Properties predicted by machine learning for real and hypothetical materials (not calculations)

Crystal & Symmetry & Case & Method & Median phonon mean free path for heat conduction [nm] \\
\hline
GeMnMg4S8 & F-43m & at 300 K & ML-r2SCAN & 53 \\
Sr2Cu2HfS5 & C2/m, monoclinic & T/K = 300 & ML-r2SCAN & 13.9 \\
CaCo2PdCl2F6 & Pnma, orthorhombic & T/K = 300 & ML-r2SCAN+U & 9.2 \\
K2NaAlAs2 & Ibam & at 300 K & ML-r2SCAN+rVV10 & 20.5 \\
RaMoV2O8 & P-3, trigonal & T/K = 300 & ML-r2SCAN & 5.8 \\
Ta2WO8 & Cmm2 & at 300 K & ML-r2SCAN & 21.9 \\
V2O4(SO4) & Pnma & at 300 K & ML-r2SCAN & 10.0 \\
Sr5Eu2O10 & Cc & at 300 K & ML-r2SCAN & 27.8 \\
Sr3ErRhO6 & R-3c, rhombohedral & T/K = 300 & ML-r2SCAN & 27.3 \\
Ba2ZnAsP & P21/m, monoclinic & T/K = 300 & ML-r2SCAN+rVV10 & 22.9 \\
Sr2GaAsTe5 & P21, monoclinic & T/K = 300 & ML-r2SCAN+rVV10 & 11.5 \\
Cs6Mn4CuF21 & P63/mmc, hexagonal & T/K = 300 & ML-r2SCAN & 10.9 \\
LuMoO4F & P21/c, monoclinic & T/K = 300 & ML-r2SCAN & 28.9 \\
CaMgZn8Te10 & C2/c & at 300 K & ML-r2SCAN & 83 \\
Sr6Te5Se & C2/m, monoclinic & T/K = 300 & ML-r2SCAN+rVV10 & 35.4 \\
Cr11Si24S & F222, orthorhombic & T/K = 300 & ML-r2SCAN & 42 \\